Surrogate-model predictions

Q: What does ML-HSE06 give for W interstitial migration in zinc-blende SZn (charge state +2)?
A: The migration barrier is 1.23 eV.

Task: estimate the surrogate HSE06 result for As interstitial migration in corundum Al₂O₃ (charge state +1).
Answer: migration barrier 2.15 eV

Task: estimate the surrogate r²SCAN result for Ru migration by the interstitial mechanism in SiGe (space group F-43m) (ordered zinc-blende, charge +1).
Answer: migration barrier 0.95 eV

Q: What does surrogate HSE06 give for Ga migration by the interstitial mechanism in In2O3 (space group Ia-3) (bixbyite, charge +3)?
A: The migration barrier is 1.02 eV.

Q: What does ML-estimated r²SCAN give for vacancy-assisted diffusion of substitutional Co on Si sites in diamond-cubic Si (charge state -1)?
A: The migration barrier is 1.35 eV.

Q: What does estimated r²SCAN give for vanadium migration by the interstitial mechanism in HfSiO4 (space group I41/amd) (zircon-type, charge 0)?
A: The migration barrier is 0.79 eV.

Q: What does ML-predicted r²SCAN give for vacancy-assisted diffusion of substitutional I on F sites in fluorite-type CaF₂ (charge state +1)?
A: The migration barrier is 2.2 eV.

Task: estimate the ML-HSE06 result for vacancy-assisted diffusion of substitutional Mn on Si sites in 4H-CSi (charge state -3).
Answer: migration barrier 3.7 eV